Q: What does ML-r2SCAN+rVV10 give for Pnma CoB(110) on I4mm BaSrTi2O6(110) [perovskite (100)] (remark: this method failed a lab check)?
A: The work of separation is 1.97 J/m².

Task: estimate the ML-r2SCAN+rVV10 result for the CaS(100)/CuBS2(110) interface (remark: this method failed a lab check).
Answer: work of separation 0.32 J/m²

Task: estimate the ML-r2SCAN+rVV10 result for the Ti2O3(0001)/Cr2O3(10-11) interface, fit 2 (remark: this method failed a lab check).
Answer: work of separation 2.93 J/m²

Task: estimate the ML-r2SCAN+rVV10 result for the GaPO4(0001)/K3OI(100) interface, fit 2 (remark: this method failed a lab check).
Answer: work of separation 2.23 J/m²

Task: estimate the ML-r2SCAN+rVV10 result for the ZnSnF6(11-20)/ScSb(100) interface (remark: this method failed a lab check).
Answer: work of separation 1.02 J/m²

Q: What does ML-r2SCAN+rVV10 give for the Y6WO12(11-20)/Nb3B2(100) interface (remark: this method failed a lab check)?
A: The work of separation is 2.30 J/m².

Task: estimate the ML-r2SCAN+rVV10 result for the CuAl(11-2)/BaSnF6(01-12) interface (remark: this method failed a lab check).
Answer: work of separation 0.93 J/m²

Task: estimate the ML-r2SCAN+rVV10 result for the NiSb2(010)/tetragonal BaTiO3(210) interface (remark: this method failed a lab check).
Answer: work of separation 0.71 J/m²

Q: What does ML-r2SCAN+rVV10 give for the Cs2TeCl6(110)/RbLaS2(0001) interface (remark: this method failed a lab check)?
A: The work of separation is 0.22 J/m².

Task: estimate the ML-r2SCAN+rVV10 result for Fm-3m Ca(110) on P42/mnm MoO2(001), fit 4 (remark: this method failed a lab check).
Answer: work of separation 3.06 J/m²

Task: estimate the ML-r2SCAN+rVV10 result for the CuAu3(100)/Lu2Si2O7(010) interface (remark: this method failed a lab check).
Answer: work of separation 1.18 J/m²

Task: estimate the ML-r2SCAN+rVV10 result for the CuSe2(101)/tetragonal YSi2(001) interface (remark: this method failed a lab check).
Answer: work of separation 1.66 J/m²

Task: estimate the ML-r2SCAN+rVV10 result for Fm-3m CeO2(110) on Cmcm YGe3(001) (remark: this method failed a lab check).
Answer: work of separation 1.81 J/m²

Q: What does ML-r2SCAN+rVV10 give for P3221 SiO2(10-11) on P63/mmc Os(0001) (remark: this method failed a lab check)?
A: The work of separation is 2.44 J/m².

Q: What does ML-r2SCAN+rVV10 give for the Ca(100)/BaTe(100) interface (remark: this method failed a lab check)?
A: The work of separation is 0.54 J/m².

Task: estimate the ML-r2SCAN+rVV10 result for I4/mmm Pt2Si(100) on I4/mmm Pr2O2Te(103) (remark: this method failed a lab check).
Answer: work of separation 1.40 J/m²